{"compound": "GaAs0.3125Sb0.6875/In0.25Ga0.75As0.5P0.5 on Zn0.375Cd0.625Se(001)", "method": "ML-HSE06 + SOC", "remark": "this method failed a lab check", "band offset VBM(GaAs0.3125Sb0.6875) − VBM(In0.25Ga0.75As0.5P0.5) [eV]": 0.53}